# Output of a DFT surrogate for materials that may not exist (not simulated directly)

Formula; Symmetry; System; Method; Remark; Result
Si–B glass (54 at.% Si and 46 at.% B, density 2.421 g/cm³); -; -; ML-r2SCAN+rVV10; a learned potential made the glass; formation energy 0.29 eV/atom
amorphous SiO2/HfO2 with an oxide layer of 75% Y and 25% Sc; -; -; ML-DFT (r2SCAN); "a learned potential made the glass; this method failed a lab check; the HfO2 is largely crystalline"; threshold shift -0.332 V
Li2CN2; I4/mmm, tetragonal; vacant N site (VN), in the growth limit that most favours this defect; ML-r2SCAN with HSE06 band edges; further charges may be stable; formation energy with Fermi level in mid gap 0.87 eV
1L ZrS2 in contact with CoSi2 (111); -; -; ML-r2SCAN+rVV10; -; unrelaxed work of separation 0.63 J/m²
P3121 Te (10-10)/P-4m2 AlInP2 (001) [zincblende (100)] heterojunction; -; -; ML-r2SCAN+rVV10 with HSE06 band edges; -; valence offset (film less substrate) 0.76 eV
Y6Bi2TeSe3; C2/m, monoclinic; -; ML-r2SCAN+rVV10; -; plasma frequency 3.13 eV
a-Si0.7Ti0.3O2/Ge interface; -; -; ML-r2SCAN with hybrid band edges; "a learned potential made the glass; this method failed a lab check"; electron barrier 2.54 eV
ZnTe; P63mc, hexagonal; substitutional Cu on the Zn site (CuZn), in the growth limit that most favours this defect; ML-r2SCAN+rVV10 with HSE06 band edges; further charges may be stable; formation energy with Fermi level in mid gap -0.31 eV
C17H14ClNO5; P-1; -; ML-DFT (r2SCAN); -; hole mass 10.8 m_e
Se15F9BrO; P21, monoclinic; -; ML-r2SCAN+rVV10; -; hole mass 5.0 m_e
glassy Co0.43Zr0.19Si0.05B0.33; -; -; ML-DFT (r2SCAN); "a learned potential made the glass; the modulus is about 15% above a fully relaxed glass's"; Young's modulus 192 GPa
1L GaTe in contact with NiSi2 (111); -; -; ML-r2SCAN+rVV10 with HSE06 band edges; this method failed a lab check; electron barrier 0.91 eV
Na (110)/MoB (112) interface; -; -; ML-r2SCAN+rVV10; this method failed a lab check; work of separation 1.43 J/m²
YS in contact with GaN (10-10); -; -; ML-DFT (r2SCAN); -; interface energy 0.37 J/m²
fcc Pd; -; isolated Si impurity; ML-DFT (r2SCAN); -; heat of solution from its element -1.83 eV
Ga0.32Si0.15As0.08Se0.45 glass; -; -; ML-r2SCAN+D3; a learned potential made the glass; formation energy -0.45 eV/atom